Formula, Symmetry, Functional, Remark, Predicted band-gap energy [eV]
cubic Mn2TiGa, Fm-3m, ML-r²SCAN, -, 0.0
monoclinic SrZr3NSe4, Pm, ML-r²SCAN, -, 0.0
HfZn4, Imma, ML-r²SCAN, -, 0.0
tetragonal DyZn6Cu2BO11, I4, ML-r2SCANh, 4f levels left out, 2.4
monoclinic MgV2Ir3Sb3, Cc, ML-r²SCAN, -, 0.6
orthorhombic Sc3Ga4Fe3Co10, C222, ML-r²SCAN, -, 0.0
orthorhombic Mg3InAs2N, Immm, ML-r²SCAN, -, 0.1
monoclinic Y3Fe2Zn2, C2/m, ML-r²SCAN, -, 0.0